Output of a DFT surrogate for real and hypothetical materials:

Sr₉Co₂As₂W₃O₂₅ (P1̄, no. 2)
functional: ML-r²SCAN+U
shear modulus: 62 GPa

SbOI (001) surface (P4/nmm, no. 129)
functional: ML-r²SCAN+D4
ionization potential: 6.06 eV